Output of a DFT surrogate for real and hypothetical materials (not first-principles results)

junction between KTaO3 and Ba0.5Pb0.5Hf0.75Ti0.25O3, strained to SrTiO3 (001)
functional: an ML model of a dielectric-dependent hybrid + SOC
remark: this method failed a lab check
conduction band discontinuity ΔEc (positive if higher in Ba0.5Pb0.5Hf0.75Ti0.25O3): 0.64 eV

Ca3In2As4 (Pnnm)
functional: ML-DFT-r2SCAN
formation energy per atom: -1.02 eV/atom